In place of calculations or measurements, all entries below give a machine-learned model's estimate of what the named method would yield. Some random noise has been added.

Applied to the defect in diamond cubic Si (Fd-3m) made by adding the Pd interstitial to a cluster of three Te substituted next to a vacancy (remark: all defects neutral), ML-estimated hybrid DFT (HSE06) gives the interstitial trapping energy as 1.5 eV.
Going by ML-estimated DFT (r2SCAN), the bulk-to-interface segregation energy for the RhTe2/Ge(110) interface with a substitutional Se atom (remark: an idealized interface) should be -1.50 eV.
Note that the ML-estimated DFT (r2SCAN) relaxed separation energy per unit area for Fe(110) on rock salt-structured TiN(001) with 5.6e14 N atoms per square centimetre where the two meet (remark: not checked against measurements) is 1.64 J m⁻².
If ML-estimated DFT (r2SCAN) is used for In occupying one Si site at the plane of contact between Lu5Si3 and Si(001) (remark: an idealized interface), the resulting bulk-to-interface segregation energy is -1.39 eV.
As for the Al-on-Si substitution at the interface between HfZn2 (relaxed from COD 7221109) and Si(110) (remark: an idealized interface), the interface segregation energy (referenced to the dopant inside the semiconductor, negative if the best interface site attracts it) with ML-estimated DFT (r2SCAN) comes out at -1.4 eV.
System: Ga at a site normally held by Ge placed at the TaPd3-on-Ge(111) interface (remark: an idealized interface); functional: ML-estimated DFT (r2SCAN); segregation energy (minimum dopant energy over interface sites minus its energy within the semiconductor): -0.8 eV.
Our ML-estimated r2SCAN+rVV10 estimate of the impurity-modified work of separation for Cu3Au(111) on fluorite-structured CaF2(111) with B at 11.2 atoms per nm² where the two meet (remark: this method failed a lab check: a work of adhesion's change between two substrates) is 0.4 J m⁻².
If ML-estimated DFT (r2SCAN) is used for one Pt atom in an interstitial position located at the SiGe(001)/Re (hcp) boundary (remark: an idealized interface), the resulting segregation energy (energy change on moving the dopant from inside the semiconductor to its most stable interface site) is -2.29 eV.
Entry for the NiGe/Ge(111) heterointerface hosting interstitial H (remark: an idealized interface): ML-estimated DFT (r2SCAN) best-site segregation energy (interface minus semiconductor interior) = -1.1 eV.
The segregation energy (dopant energy at the best interface site minus that inside the semiconductor) that ML-estimated DFT (r2SCAN) assigns to the Sc5Si3 (Mn5Si3 type)/Ge(001) heterointerface hosting a single C interstitial (remark: an idealized interface) is -3.7 eV.
